Learned estimates of DFT results for materials that may not exist.

Task: estimate the ML-r2SCAN meta-GGA result for Mg<sub>6</sub>RuZn<sub>2</sub> (space group P-62m).
Answer: wavelength (dip in reflectance) 523 nm

Task: estimate the ML-r2SCAN meta-GGA result for Mn<sub>2</sub>MgGa (space group Pmmn).
Answer: wavelength (dip in reflectance) 465 nm

Q: What does ML-r2SCAN meta-GGA give for CrMnAu<sub>4</sub> (space group P4/mmm)?
A: The wavelength (dip in reflectance) is 482 nm.

Q: What does ML-r2SCAN meta-GGA give for TiMnCo<sub>2</sub>Pt<sub>2</sub>Zn<sub>2</sub> (space group P-4m2)?
A: The wavelength (dip in reflectance) is 523 nm.